| Crystal | Method | Interface energy [J/m^2] |
|---|---|---|
| ScAg/InAs(001) | ML-r²SCAN | -1.0 |
| Gd/SiGe(110) | ML-r²SCAN | -2.5 |